Estimated by a model fitted to DFT

Compound; Symmetry; Case; Functional; Result
cubic GaAs; -; hafnium atom occupying a gallium lattice site neighboring a strontium atom occupying a gallium lattice site; ML-predicted hybrid DFT (HSE06); binding energy for neutral pair from neutral constituents (isolated defects minus complex) 1.58 eV
α-quartz SiO2; P3221, #154; scandium atom occupying a silicon lattice site neighboring an oxygen interstitial; surrogate hybrid DFT (HSE06); binding energy for (Sc_Si–O_i) (q = +2) from Sc_Si (q = +1) + O_i (q = +1) (isolated defects minus complex) 2.11 eV
h-BN; P63/mmc; O on N's site next to interstitial Cr; surrogate hybrid DFT (HSE06); binding energy for (O_N–Cr_i) (q = +3) from O_N (q = +1) + Cr_i (q = +2) (isolated defects minus complex) -2.9 eV
CuAu-I ordered In0.5Ga0.5As; -; beryllium atom occupying an indium lattice site neighboring an oxygen atom occupying an arsenic lattice site, an ordered alloy; ML-hybrid DFT (HSE06); binding energy for E_F at midgap (isolated defects minus complex) 0.41 eV
monoclinic ordered Hf0.5Zr0.5O2; Pc, #7; iron atom occupying a zirconium lattice site neighboring a silicon atom occupying a zirconium lattice site, an ordered alloy; estimated hybrid DFT (HSE06); binding energy for (Fe_Zr–Si_Zr) (q = -2) from Fe_Zr (q = -2) + Si_Zr (q = 0) (isolated defects minus complex) 0.35 eV
HfO2; Pca21; K on Hf's site next to La on Hf's site; ML-hybrid DFT (HSE06); binding energy for neutral pair from neutral constituents (isolated defects minus complex) 0.61 eV
rutile GeO2; P42/mnm, #136; zinc atom occupying a germanium lattice site neighboring a germanium monovacancy; ML-estimated hybrid DFT (HSE06); binding energy for (Zn_Ge–V_Ge) (q = -4) from Zn_Ge (q = -2) + V_Ge (q = -2) (isolated defects minus complex) -0.56 eV
diamond cubic Si; Fd-3m, #227; substitutional bromine dopant neighboring a substitutional antimony dopant; ML-predicted hybrid DFT (HSE06); binding energy for (Br_Si–Sb_Si) (q = 0) from Br_Si (q = 0) + Sb_Si (q = +1) + e⁻ (isolated defects minus complex) 0.89 eV
monoclinic ZrO2; P21/c, #14; boron atom occupying a zirconium lattice site neighboring a scandium atom occupying a zirconium lattice site; estimated hybrid DFT (HSE06); binding energy for Fermi level at the host's own trapped hole's level (isolated defects minus complex) 0.68 eV
3C-GaP; -; cadmium atom occupying a gallium lattice site neighboring fluorine in an interstitial position; surrogate hybrid DFT (HSE06); binding energy for (Cd_Ga–F_i) (q = -2) from Cd_Ga (q = -1) + F_i (q = -1) (isolated defects minus complex) -0.26 eV
bixbyite In2O3; Ia-3; Lu on In's site next to interstitial Li; ML-predicted hybrid DFT (HSE06); binding energy for neutral pair from neutral constituents (isolated defects minus complex) 0 eV
wurtzite AlN; P63mc, #186; iron atom occupying an aluminum lattice site neighboring an iron atom occupying an aluminum lattice site; ML-predicted hybrid DFT (HSE06); binding energy for E_F at the VBM (isolated defects minus complex) -0.29 eV